Task: estimate the ML-r2SCAN result for a BiInNd$_{2}$O$_{6}$(0001) slab in R3m (from the bulk band edges) (remark: 4f levels left out).
Answer: E$_{vac}$ − E$_{VBM}$ 4.47 eV

Q: What does ML-r²SCAN+rVV10 give for a Ga(010) coating on Al$_{2}$O$_{3}$(100) (β-gallia type) (remark: this method failed a lab check)?
A: The work of separation is 0.29 J/m^2.

Task: estimate the ML-r2SCAN result for Mg$_{35}$Ga$_{7}$TcSb$_{7}$Pt$_{2}$ in R3m.
Answer: shear modulus of elasticity 31.2 GPa

Q: What does ML-GW (G0W0@r²SCAN) give for Cu$_{14}$Si$_{7}$BAu$_{7}$Se$_{15}$S$_{14}$ in Fmm2?
A: The predicted band gap is 1.45 eV.

Task: estimate the ML-r²SCAN with HSE06 band edges result for Sn on F-terminated diamond(001) (remark: this method failed a lab check).
Answer: Schottky barrier height for electrons 1.35 eV

Task: estimate the ML-r²SCAN+rVV10 with HSE06 band edges result for Ge$_{Se}$ in BaSe$_{3}$ in P$\bar{4}$2$_{1}$m (at the chemical potential limit most favorable to the defect) (remark: further charges may be stable).
Answer: energy of defect formation with the Fermi level at the gap centre 1.32 eV

Task: estimate the ML-HSE06 result for Li5BiS4 in P-4.
Answer: electronic part of the relative permittivity (ε$_{el}$) 5.05

Q: What does ML-r²SCAN+rVV10 with HSE06 band edges give for LiTl(100) [Pm$\bar{3}$m] on top of MoTe$_{2}$(0001) [P6$_{3}$/mmc] (remark: this method failed a lab check)?
A: The Schottky barrier height for electrons is 0.27 eV.

Task: estimate the ML-r²SCAN+rVV10 result for K2ZnSiTe2Se2 in Cc, no. 9.
Answer: bulk modulus B 21.4 GPa

Task: estimate the ML-r2SCAN result for Al and Cd on each other's sites in Al$_{6}$Cd$_{4}$O$_{13}$ in R$\bar{3}$ (charge: 0).
Answer: ΔE for site exchange of a nearby atom pair 1.57 eV

Q: What does ML-r²SCAN+rVV10 give for glassy Si$_{0.83}$Sr$_{0.17}$O$_{1.83}$ (remark: a learned potential made the glass)?
A: The density is 2.68 g/cm^3.

Task: estimate the ML-r²SCAN with HSE06 band edges result for RhGa on Ge(111) (remark: this method failed a lab check).
Answer: Schottky barrier height for electrons 0.65 eV

Task: estimate the ML-r²SCAN+rVV10 result for a Na(110) coating on zircon-structured YPO$_{4}$(100) (remark: this method failed a lab check).
Answer: work of separation 0.54 J/m^2

Task: estimate the ML-r2SCAN result for Ti$_{2}$Sr$_{2}$Rb$_{2}$O$_{7}$ in P$\bar{3}$m1.
Answer: clamped-ion permittivity ε$_{∞}$ computed with the r2SCAN functional 3.24

Q: What does ML-r²SCAN+rVV10 give for Fm-3m CaF2(111) on R-3m CuInO2(01-12) (remark: this method failed a lab check)?
A: The work of separation is 0.79 J/m^2.

Task: estimate the ML model of the study of a defect (r²SCAN+rVV10, against HSE06's band edges) result for H$_{i}$ in InSe in P6$_{3}$/mmc (remark: further charges may be stable).
Answer: defect formation enthalpy at mid-gap E$_{F}$ under the growth conditions most favourable to the defect 1.68 eV

Task: estimate the ML-r2SCAN result for Fe-doped Pt at 600 K.
Answer: intergranular segregation free energy 0.08 eV

Task: estimate the ML-r2SCAN result for a Cd$_{3}$Al gate electrode on ZrO$_{2}$ (remark: a learned potential made the glass; this method failed a lab check).
Answer: effective work function 3.74 eV

Task: estimate the ML-HSE06 with spin-orbit coupling result for ordered In$_{0.8}$Al$_{0.2}$N in I$\bar{4}$.
Answer: predicted band gap 1.24 eV

Task: estimate the ML-r²SCAN+rVV10 with HSE06 band edges result for YGe(111) [Cmcm] on top of NaScO$_{2}$(10$\bar{1}$4) [R$\bar{3}$m] (remark: this method failed a lab check).
Answer: Schottky barrier height for electrons 1.88 eV

Task: estimate the ML-r2SCAN result for a Ta$_{3}$Sb gate electrode on SiO$_{2}$ (remark: a learned potential made the glass).
Answer: unrelaxed W$_{ad}$ 0.45 J/m^2

Q: What does ML-r²SCAN+rVV10 give for MgO2 in Pa-3?
A: The low-frequency dielectric constant is 6.44.

Task: estimate the ML-r²SCAN with hybrid band edges result for Lu$_{0.7}$Ti$_{0.3}$O$_{1.41}$N$_{0.16}$ deposited on 1L MoS$_{2}$ (remark: a learned potential made the glass; this method failed a lab check).
Answer: ΔE$_{c}$ (Lu$_{0.7}$Ti$_{0.3}$O$_{1.41}$N$_{0.16}$ relative to MoS$_{2}$) 2.51 eV

Task: estimate the ML model of the study of a defect (r²SCAN+rVV10, against HSE06's band edges) result for Sb$_{Ge}$ in GeS$_{2}$ in Fdd2 (remark: further charges may be stable).
Answer: defect formation enthalpy at mid-gap E$_{F}$ under the growth conditions most favourable to the defect 1.22 eV